We used a machine-learned model to estimate what the named method would give for every value below; these are not calculations or measurements. Some random noise has been added.

Estimated full dissociation energy (cost of separating the cluster into a vacancy and individual dopants, all neutral) for the Se3BeV complex in diamond-cubic Ge (Fd-3m) (estimated hybrid DFT (HSE06)): about 7.7 eV.
With estimated hybrid DFT (HSE06), the complex binding energy (neutral defects, isolated defects minus complex) for a substitutional Li impurity at the Al site complexed with a substitutional Si impurity at the N site in wurtzite aluminum nitride is 5.3 eV.
The value we adopt for the estimated DFT (r2SCAN) segregation energy (final minus initial energy as the dopant leaves the semiconductor interior for the best interface site) of a single zirconium interstitial at the interface of Si(111) with an overlayer of RhGa (relaxed from COD 1540930) (remark: an idealized interface) is about -3.3 eV.
Here the work of separation (relaxed, with the impurity staying on whichever surface gives the lower energy) for Sn(100) bonded to Ni2Si(210) (Co2Si structure) with chlorine at an areal density of 11.3 nm^-2 in between (remark: not checked against measurements) is given by estimated DFT (r2SCAN) as 0.2 J/m^2.
The estimated hybrid DFT (HSE06) value of the trap binding energy (last interstitial only, all species neutral, positive if trapped) for a single ZnV defect in diamond cubic silicon after capturing an interstitial nitrogen atom is 4.6 eV.
